Estimated by a model fitted to DFT

1. monoclinic HfO2 (space group P21/c), C on O's site next to W on Hf's site: surrogate HSE06 binding energy (positive if they attract) (Fermi level at the conduction band's bottom) -0.35 eV